* NiAl(110)/LiGaO₂(100) (β-NaFeO2 type) stack: ML-r2SCAN+rVV10 (remark: this method failed a lab check) work of separation 1.82 J/m²
* Cr(110) on NiSi(210) (MnP structure): ML-r2SCAN+rVV10 (remark: this method failed a lab check) work of separation 3.76 J/m²
* Tl(0001)/SrSnO₃(001) (orthorhombic perovskite type) stack: ML-r2SCAN+rVV10 (remark: this method failed a lab check) work of separation 0.81 J/m²
* AgMg(110)/Sn-terminated SrSnO₃(010) (orthorhombic perovskite type) stack: ML-r2SCAN+rVV10 (remark: this method failed a lab check) work of separation 1.97 J/m²
* Al(001) on Al-ended Ti3AlC2(0001) (312 MAX structure): ML-r2SCAN+rVV10 (remark: this method failed a lab check) work of separation 2.26 J/m²
* Ru(0001) on MoB2(01−12) (rhombohedral MoB2 structure): ML-r2SCAN+rVV10 (remark: this method failed a lab check) work of separation 4.29 J/m²
* Pd(111) on LaB6(111) (calcium hexaboride structure): ML-r2SCAN+rVV10 (remark: this method failed a lab check) work of separation 3.05 J/m²
* Rh(001) on Al2O3(11−20) (corundum structure): ML-r2SCAN+rVV10 (remark: this method failed a lab check) work of separation 1.74 J/m²
* Sb(0001)/LaGaO₃(100) (orthorhombic perovskite type) stack: ML-r2SCAN+rVV10 (remark: this method failed a lab check) work of separation 0.42 J/m²
* Cu(111) on Si3N4(10−10) (α-silicon nitride structure): ML-r2SCAN+rVV10 (remark: this method failed a lab check) work of separation 1.94 J/m²
* Mg(0001)/NbN(110) (rock salt type) stack: ML-r2SCAN+rVV10 (remark: this method failed a lab check) work of separation 2.37 J/m²
* Fe(110) on In2O3(01−12) (corundum structure): ML-r2SCAN+rVV10 (remark: this method failed a lab check) work of separation 2.49 J/m²
* Rh(001)/Mo-terminated Mo₃Si(001) (A15 type) stack: ML-r2SCAN+rVV10 (remark: this method failed a lab check) work of separation 5.07 J/m²
* Ni(001)/V-terminated VB₂(0001) (aluminium diboride type) stack: ML-r2SCAN+rVV10 (remark: this method failed a lab check) work of separation 5.66 J/m²
* Ti(0001)/Zr-terminated ZrB₂(0001) (aluminium diboride type) stack: ML-r2SCAN+rVV10 (remark: this method failed a lab check) work of separation 4.26 J/m²
* Re(0001)/Sn-terminated SrSnO₃(010) (orthorhombic perovskite type) stack: ML-r2SCAN+rVV10 (remark: this method failed a lab check) work of separation 2.39 J/m²
* Al(111)/Sc₂Si₂O₇(110) (thortveitite type) stack: ML-r2SCAN+rVV10 (remark: this method failed a lab check) work of separation 0.68 J/m²
* Pt3Sn(111) on ZnO(10−10) (wurtzite structure): ML-r2SCAN+rVV10 (remark: this method failed a lab check) work of separation 1.61 J/m²
* Au(111)/Ti₂N(101) (anti-rutile type) stack: ML-r2SCAN+rVV10 (remark: this method failed a lab check) work of separation 3.07 J/m²
* V(110)/Ta₂Si(101) (CuAl2 type) stack: ML-r2SCAN+rVV10 (remark: this method failed a lab check) work of separation 4.90 J/m²
* Ta(110)/Zr-terminated ZrB₂(0001) (aluminium diboride type) stack: ML-r2SCAN+rVV10 (remark: this method failed a lab check) work of separation 4.55 J/m²
* Fe(110)/Ta₂O₅(100) (B-type pentoxide type) stack: ML-r2SCAN+rVV10 (remark: this method failed a lab check) work of separation 1.68 J/m²
* Ba(110)/VSi-terminated V₃Si(001) (A15 type) stack: ML-r2SCAN+rVV10 (remark: this method failed a lab check) work of separation 1.90 J/m²
* Pd(001)/SrO(110) (rock salt type) stack: ML-r2SCAN+rVV10 (remark: this method failed a lab check) work of separation 1.64 J/m²